Properties predicted by machine learning for known or invented materials (not calculations).

Crystal	Symmetry	System	Theory	Result
Lu<sub>2</sub>MoO<sub>6</sub>	P6<sub>3</sub>22	-	ML-r2SCAN+U	magnetic moment per atom 0.00 μB/atom
Y<sub>2</sub>IrAl	P4/mmm	-	ML-DFT-r2SCAN	ρλ product along the least favorable axis 18 ×10⁻¹⁶ Ω m²
TeCuGa	P-62m	-	ML-DFT-r2SCAN	absorptive part ε<sub>2</sub> of the complex permittivity for 633 nm light 24
SbN<sub>2</sub>Se<sub>2</sub>	C2/m	-	ML-r2SCAN+rVV10	resistivity × MFP along the best axis 22 ×10⁻¹⁶ Ω m²
Ag<sub>2</sub>ZnMnS<sub>4</sub>	I-42m	-	ML-DFT-r2SCAN	reflectivity at the dip wavelength 11 %
Pd<sub>3</sub>AuSb<sub>8</sub>	R-3	-	ML-DFT-r2SCAN	bandwidth of hyperbolic dispersion 0.00 eV
InB<sub>12</sub>C<sub>2</sub>	Cm	at 300 kelvin	ML-DFT-r2SCAN	Λ<sub>median</sub> of heat-carrying phonons 145 nm
Y2AuPt4	I4/mmm	-	ML-DFT-r2SCAN	lightness in the CIE L*a*b* color space 79